Machine-learning estimates, not calculations

Formula; Symmetry; System; Theory; Remark; Result
monoclinic HfO2; No. 14; carbon at the hafnium position adjacent to fluorine at an interstitial site; ML-predicted HSE06; -; binding energy (positive if they attract) (C_Hf(0) + F_i(0) → C_Hf–F_i(0)) 1.22 eV
ZrO2; P21/c; Al migration by the interstitial mechanism, monoclinic, charge +3; ML-HSE06; -; migration barrier 2.23 eV
GaSb; F-43m; Mo migration by the interstitial mechanism, zinc-blende, charge +2; estimated HSE06; -; migration barrier 1.09 eV
wurtzite GaN; -; vacancy-assisted diffusion of substitutional niobium on gallium sites, q=-1; ML-predicted r2SCAN; -; migration barrier 2.72 eV
4H-SiC; -; calcium at the silicon position adjacent to nitrogen at an interstitial site; ML-estimated HSE06; -; binding energy (positive if they attract) (Fermi level at mid-gap) 1.39 eV
bixbyite In2O3; -; carbon at the oxygen position adjacent to sulfur at the oxygen position; ML-HSE06; shallow levels aren't counted; transition level above valence band (+6/+4) 1.19 eV
c-Si; -; gold at a substitutional site adjacent to zinc at a substitutional site; ML-predicted HSE06; -; binding energy (positive if they attract) (Au_Si(0) + Zn_Si(-2) → Au_Si–Zn_Si(-2)) 1.12 eV
wurtzite AlN; -; zirconium at the aluminum position adjacent to oxygen at an interstitial site; surrogate HSE06; shallow levels aren't counted; transition level above valence band (+1/-1) 2.4 eV
rhombohedral LiTaO3; -; platinum interstitial migration, q=+2; estimated r2SCAN; -; migration barrier 2.22 eV
zinc-blende ZnS; F-43m; Br on S's site next to interstitial Cr; estimated HSE06; shallow levels aren't counted; transition level above valence band (+3/+2) 0.46 eV
β-Ga2O3; C2/m; Ge on Ga's site next to W on Ga's site; ML-predicted HSE06; -; binding energy (positive if they attract) (Fermi level at mid-gap) -0.68 eV
anatase TiO2; No. 141; arsenic at the titanium position adjacent to scandium at the titanium position; ML-estimated HSE06; -; binding energy (positive if they attract) (between neutral defects) 2.89 eV
beta-Si3N4; P63/m; Hf on Si's site next to interstitial Mn; estimated HSE06; -; binding energy (positive if they attract) (Hf_Si(0) + Mn_i(+1) → Hf_Si–Mn_i(+1)) 0.56 eV
zinc-blende InP; No. 216; molybdenum at the indium position adjacent to nitrogen at the phosphorus position; surrogate HSE06; -; binding energy (positive if they attract) (Fermi level at mid-gap) 0.36 eV
diamond-cubic Ge; Fd-3m; P on Ge's site next to Zn on Ge's site; ML-estimated HSE06; -; binding energy (positive if they attract) (P_Ge(+1) + Zn_Ge(-2) → P_Ge–Zn_Ge(-1)) 0.9 eV
cubic CaF2; -; beryllium at an interstitial site adjacent to nitrogen at an interstitial site; estimated HSE06; shallow levels aren't counted; transition level above valence band (+1/-1) 7.53 eV